Estimated by a model fitted to DFT

Crystal, Symmetry, System, Functional, Remark, Result
monoclinic zirconium(IV) oxide, "P2_1/c, no. 14", Al_{Zr}-Si_{Zr} associate, estimated DFT-HSE06, -, pair binding energy for Al_{Zr}^{×} + Si_{Zr}^{×} ⇌ (Al_{Zr}–Si_{Zr})^{×} (positive means attraction) 0.79 eV
m-hafnium(IV) oxide, -, C_{O}-Fe_{Hf} associate, estimated DFT-HSE06, shallow levels aren't counted, ε(0/1-) − Ev 3.73 eV
Ge (germanium), -, "Cr_{i} migration, q=+2", estimated DFT-r2SCAN, -, migration barrier 0.63 eV
cubic scandium sesquioxide, "Ia-3, no. 206", Te_{O}-Be_{i} associate, ML-estimated DFT-HSE06, -, pair binding energy for Te_{O}^{••} + Be_{i}^{••} ⇌ (Te_{O}–Be_{i})^{••••} (positive means attraction) -0.59 eV
4H-carborundum, -, O_{Si}-Sc_{Si} associate, ML-DFT-HSE06, -, pair binding energy for O_{Si}^{••} + Sc_{Si}′ ⇌ (O_{Si}–Sc_{Si})^{•} (positive means attraction) 1.66 eV
α-aluminum(III) oxide, "R-3c, no. 167", Sn_{Al}-Mn_{i} associate, surrogate DFT-HSE06, -, pair binding energy for Sn_{Al}′ + Mn_{i}^{×} ⇌ (Sn_{Al}–Mn_{i})′ (positive means attraction) 0.86 eV
cubic yttrium sesquioxide, -, Ti_{Y}-Zn_{Y} associate, ML-estimated DFT-HSE06, -, pair binding energy for Ti_{Y}^{•} + Zn_{Y}^{•} ⇌ (Ti_{Y}–Zn_{Y})^{••} (positive means attraction) 0.42 eV
fluorite-type calcium difluoride, -, "vacancy-assisted diffusion of substitutional silicon on calcium sites, q=-2", surrogate DFT-HSE06, -, migration barrier 1.77 eV
ZnO (zinc monoxide), -, "Ru_{i} migration, q=+4", ML-DFT-HSE06, -, migration barrier 1.6 eV
GaSb (gallium(III) antimonide), -, B_{Ga}-C_{i} associate, ML-DFT-HSE06, shallow levels aren't counted, ε(2+/0) − Ev 0 eV
α-quartz SiO2, P3221, Ba on Si's site next to S on O's site, ML-DFT-HSE06, -, pair binding energy for Ba_{Si}′′ + S_{O}^{×} ⇌ (Ba_{Si}–S_{O})′′ (positive means attraction) 0.94 eV
ordered Hf0.5Zr0.5O2, "Pc, no. 7", "As_{O}-F_{O} associate, compositionally ordered alloy", surrogate DFT-HSE06, -, pair binding energy for As_{O}′ + F_{O}′ ⇌ (As_{O}–F_{O})′′ (positive means attraction) 0.56 eV